Estimated by a model fitted to DFT

With surrogate r2SCAN+rVV10, we obtain for cubic NbRh3(111) on top of rhombohedral In6WO12(0001) (remark: this method failed a lab check: work of separation) a work of interfacial separation of 1.93 J/m².
Calculations on P4/mmm CoPt(101) on R-3m NaN3(11-20) with surrogate r2SCAN+rVV10 (remark: this method failed a lab check: work of separation) yield a work of interfacial separation of 0.63 J/m².
Calculations on hexagonal Pt2B(0001) on top of hexagonal vanadium aluminum carbide (0001) with surrogate r2SCAN+rVV10 yield a work of interfacial separation of 5.59 J/m².
With surrogate r2SCAN+rVV10, we obtain for tetragonal protactinium(110) on top of hexagonal tungsten disulfide (0001) (remark: this method failed a lab check: work of separation) a work of interfacial separation of 1.93 J/m².
With surrogate r2SCAN+rVV10, we obtain for cubic NdCd(110) on top of cubic PrMg(100) a work of interfacial separation of 1.87 J/m².
With surrogate r2SCAN+rVV10, we obtain for tetragonal hafnium dihydride (101) on top of tetragonal cobalt(II) fluoride (110) (remark: this method failed a lab check: work of separation) a work of interfacial separation of 1.17 J/m².
With surrogate r2SCAN+rVV10, we obtain for R-3m BaTiF6(11-20) on R-3m RbLaSe2(10-14) a work of interfacial separation of 0.3 J/m².
Calculations on P63/mmc Ti3Al(20-21) on P63/mmc Ti2InN(0001) with surrogate r2SCAN+rVV10 yield a work of interfacial separation of 4.45 J/m².
Calculations on orthorhombic beryllium aluminate (100) on top of orthorhombic AlInN2(010) [wurtzite (10-10)] with surrogate r2SCAN+rVV10 yield a work of interfacial separation of 2.84 J/m².
With surrogate r2SCAN+rVV10, we obtain for hexagonal Zr5Al3C(0001) on top of hexagonal molybdenum disulfide (0001) (remark: this method failed a lab check: work of separation) a work of interfacial separation of 1.38 J/m².
With surrogate r2SCAN+rVV10, we obtain for R-3c PrAlO3(10-14) on Pbca HfO2(010) a work of interfacial separation of 2.37 J/m².
With surrogate r2SCAN+rVV10, we obtain for orthorhombic trinickel boride (010) on top of cubic yttrium dihydride (110) a work of interfacial separation of 2.9 J/m².